## AuK2H5 (Pnma)
ML-r2SCAN results
c-axis hole effective mass: 2.36 m_e

## melt-quenched amorphous Co16Cu33Ta51
ML-r2SCAN results
remark: a learned potential made the glass
average number of nearest neighbors per atom: 12.4

## Ni7Sc2O10 (P-1)
ML-r2SCAN+U results
estimated derivative of the band gap with respect to ln V: -0.08 eV

## VPaO3 (Pnma)
ML-r2SCAN+U results
calculated density: 9.00 g/cm³

## C6H20Br2N2O2 (P-1)
ML-HSE06 results
reflectivity below the band gap: 0.0503

## Lu2Si2O7 (C2/m), at 300 K
ML-r2SCAN results
heat-carrier mean free path (median): 61 nm

## Al4SrCa (I-4m2)
ML-r2SCAN results
ρ × λ (best axis): 17.4 ×10⁻¹⁶ Ω m²

## Ba2SiTe2Se2 (P21/m)
ML-r2SCAN+rVV10 results
vibrational free energy at 50 K: 23.3 meV atom⁻¹

## SnNi2TaAs4 (P1)
ML-r2SCAN results
spin polarization at the Fermi level: 6 %

## ScCuBi2Se5 (Cmc21)
ML-r2SCAN+rVV10 results
estimated minimum vertical band gap in the presence of SOC: 0.50 eV

## GaInK3Sb3 (P-4m2)
ML-HSE06 results
estimated smallest valence-to-conduction band separation at the same k-point: 0.49 eV

## Cr2BaTe4 (Pmmn)
ML-r2SCAN results
vibrational free energy at 200 K: -9.9 meV atom⁻¹

## MoV2Ti6 (P-1)
ML-r2SCAN results
light transmittance τ_v of a 10 nm layer: 20.0 %

## IrAu (P-4c2)
ML-r2SCAN results
volume dependence of the magnetic moment, ∂ln m/∂ln V: 5.09

## Pd3Ca2P3 (Immm)
ML-r2SCAN results
energy width ΔE of the hyperbolic window: 0.000 eV

## Ti3ZrN2 (C2/m)
ML-r2SCAN results
average imaginary part of the interband relative permittivity (800–2500 nm): 30.8

## Ta2W2Pt (P4/nmm)
ML-r2SCAN results
400–700 nm absorption cross section per volume of a sphere in water in the small-particle limit: 11.1 μm²/μm³

## WBe3S6 (R3)
ML-r2SCAN results
calculated density: 3.74 g/cm³

## AlGa3Sm4Sr4O16 (P1)
ML-r2SCAN results
atomization energy per atom with SOC: 6.03 eV per atom

## Ga4SPo3 (P63mc)
ML-r2SCAN+rVV10 results
estimated minimum vertical band gap in the presence of SOC: 0.07 eV

## Hf5Sc9Co12PdAu4 (P4/nmm)
ML-r2SCAN results
reflectivity at 633 nm: 49.6 %

## Pd2Mg2Y (I4/mmm)
ML-r2SCAN results
energy width ΔE of the hyperbolic window: 0.000 eV

## PdInBaF7 (C2/c)
ML-r2SCAN+U shifted to the HSE06 gap results
lowest photon energy with direct absorption coefficient α_dir ≥ 1 μm⁻¹: 4.04 eV

## Cu3Ti (P-6m2)
ML-r2SCAN results
DOS(E_F): 0.556 per eV per atom